Estimates from a network trained on simulations for materials that may not exist:

[ML-r²SCAN+rVV10 with HSE06 band edges] PtSn(10-10) (P6_3/mmc) on Ga2O3(01-12) (R-3c) (remark: this method failed a lab check): n-type Schottky barrier = 1.00 eV
[ML-r²SCAN+rVV10 with HSE06 band edges] Im-3m Cs(110) on I-43m Ca4Al6O13(100) (remark: this method failed a lab check): n-type Schottky barrier = 0.50 eV
[ML-r²SCAN+rVV10 with HSE06 band edges] In(101) (I4/mmm) on ZnIn2Te4(100) (I-4) (remark: this method failed a lab check): n-type Schottky barrier = 0.69 eV
[ML-r²SCAN+rVV10 with HSE06 band edges] P6/mmm MgB2(10-10) on R-3m KTbS2(10-14), fit 2 (remark: this method failed a lab check; 4f levels left out): n-type Schottky barrier = 0.85 eV
[ML-r²SCAN+rVV10 with HSE06 band edges] Pm-3m YMg(100) on F-43m GeC(100) (remark: this method failed a lab check): n-type Schottky barrier = 0.72 eV
[ML-r²SCAN+rVV10 with HSE06 band edges] Sb(0001) (R-3m) on NaI(110) (Fm-3m) (remark: this method failed a lab check): n-type Schottky barrier = 2.50 eV
[ML-r²SCAN+rVV10 with HSE06 band edges] Cu2SnTe3(010) (Imm2) on AgInTe2(001) (I-42d) (remark: this method failed a lab check): n-type Schottky barrier = 0.45 eV
[ML-r²SCAN+rVV10 with HSE06 band edges] Pt(100) (Fm-3m) on TaRuSb(110) (F-43m), lattice match 2 (remark: this method failed a lab check): n-type Schottky barrier = 0.64 eV
[ML-r²SCAN+rVV10 with HSE06 band edges] Ca(111) (Fm-3m) on AlGaN2(010) (Pmc2_1) [wurtzite (10-10)] (remark: this method failed a lab check): n-type Schottky barrier = 2.07 eV
[ML-r²SCAN+rVV10 with HSE06 band edges] Nb6C5(11-1) (C2/m) on MgO(100) (Fm-3m) (remark: this method failed a lab check): n-type Schottky barrier = 2.65 eV
[ML-r²SCAN+rVV10 with HSE06 band edges] Cmcm CrB(111) on P-3m1 Ba5Nb4O15(0001) (remark: this method failed a lab check): n-type Schottky barrier = 0.73 eV
[ML-r²SCAN+rVV10 with HSE06 band edges] ZrW2(111) (Fd-3m) on K2Se(111) (Fm-3m) (remark: this method failed a lab check): n-type Schottky barrier = 0.23 eV